Wherever a method is named below, the value is a machine-learned estimate of what it would give, not a calculation or measurement. Some random noise has been added.

Turning to interstitial F at an interface site in the Ti5Si3/Ge(110) stack (remark: an idealized interface), the ML-r2SCAN minimum segregation energy (interface minus semiconductor interior, at the most favourable site) amounts to -1.9 eV.
We consider MoS2 (P63/mmc) containing Ru at an interstitial site and one Sr atom in place of a host Mo atom as nearest neighbours, for which the ML-HSE06 pair binding energy (neutral charge states, negative if unbound) is about 1.68 eV.
The predicted relaxed work of adhesion for the interface between TiAl(101) and Hf-ended orthorhombic perovskite-type SrHfO3(101) containing 6.0 atoms of S per square nanometre (remark: not checked against measurements), using ML-r2SCAN, is 0.6 J/m2.
Evaluating the neutral-pair binding energy for Si on the O sublattice paired with vanadium substituting for In at nearest-neighbour distance in In2O3 with ML-HSE06 gives about 1.9 eV.
Within the ML-r2SCAN approximation, the separation energy per unit area (after relaxation, impurity kept on the side that minimizes the energy) for the Au(111)/C40-type TaSi2(11-21) boundary decorated with B at 9.6 atoms per nm² (remark: not checked against measurements) takes the value about 1.7 J/m2.
Next is the Cu(111)-on-lithium niobate-type LiNbO3(11-20) interface carrying 4.9e14 atoms/cm² of O (remark: this method failed a lab check: a work of adhesion's change between two substrates), where ML-r2SCAN+rVV10 puts the relaxed work of separation (cost per unit area of detaching the film, with the impurity on the more favourable face) at 1.1 J/m².
Density functional theory with ML-HSE06 puts the incremental interstitial binding energy for a vacancy decorated with two Ga on adjacent substitutional sites in Si (Fd-3m) after capturing an interstitial Ag atom (remark: all defects neutral) at 4.1 eV.
Within ML-r2SCAN+rVV10, the work of separation for Nb(110) deposited over H impurities at 1.1e15 cm⁻² on LiYF4(101) (scheelite structure) (remark: this method failed a lab check: a work of adhesion's change between two substrates) comes to about 0.6 J/m2.
The ML-HSE06 result for the binding energy (separated minus paired, all defects neutral) of a defect pair in SiGe (F-43m) with a single Ge vacancy next to substitutional Hf on the Si site is 2.5 eV.
The binding energy (separated minus paired, all defects neutral) that ML-HSE06 assigns to a single Be atom replacing Si immediately neighbouring O at an interstitial site in 3C-SiC is 1.8 eV.
